Machine-learning estimates, not calculations

| formula | method | remark | interfacial work of separation [J/m²] |
|---|---|---|---|
| α-Ta(110)/tetragonal Mo5Si3(100) | ML-r2SCAN+rVV10 | - | 4.75 |
| hexagonal NiAs(10-10)/hexagonal Cr2AlC(10-10) | ML-r2SCAN+rVV10 | - | 1.56 |
| rhombohedral B(10-11)/rhombohedral Bi2Te3(0001) | ML-r2SCAN+rVV10 | - | 1.49 |
| tetragonal BiOF(001)/cubic Cs2PbCl6(100) | ML-r2SCAN+rVV10 | - | 0.18 |
| tetragonal Nb3B2(100)/cubic Yb(111) | ML-r2SCAN+rVV10 | - | 2.33 |
| La(001)/Ta-terminated tungsten carbide-structured TaN(10−12) interface | ML-r2SCAN+rVV10 | this method has passed no lab check, and failed one on pairs that react | 2.71 |
| Al(001) on CoSi2(111) (fluorite structure) | ML-r2SCAN+rVV10 | this method has passed no lab check, and failed one on pairs that react | 2.39 |
| trigonal TiS2(0001)/hexagonal MnTe(10-10) | ML-r2SCAN+rVV10 | - | 0.26 |
| cubic Nb3Al2C(100)/tetragonal HfSiS(001) | ML-r2SCAN+rVV10 | - | 1.65 |
| tetragonal BaMoO4(101)/hexagonal MoS2(0001) | ML-r2SCAN+rVV10 | - | 0.32 |
| RuAl(110)/Nb2O5(110) interface | ML-r2SCAN+rVV10 | this method failed a lab check: a work of adhesion's change between two substrates | 1.33 |
| Pm-3m HfIr3(111) on Pa-3 PdSb2(111) | ML-r2SCAN+rVV10 | - | 3.03 |
| Pm-3m YbHg(100) on Ia-3 Lu2O3(100) | ML-r2SCAN+rVV10 | this method failed a lab check: work of separation | 1.58 |
| tetragonal MoO2(001)/tetragonal Si3Ge(110) [diamond structure (100)] | ML-r2SCAN+rVV10 | this method failed a lab check: work of separation | 1.84 |
| cubic Rb2O(111)/rhombohedral Ge4As2Te7(0001) | ML-r2SCAN+rVV10 | - | 0.32 |
| P3112 V6C5(0001) on P6/mmm ThIr5(10-10) | ML-r2SCAN+rVV10 | - | 4.78 |